Surrogate-model predictions

corundum Al$_{2}$O$_{3}$ [#167], interstitial tin diffusion, doubly positive / surrogate r2SCAN / migration barrier: 2.63 eV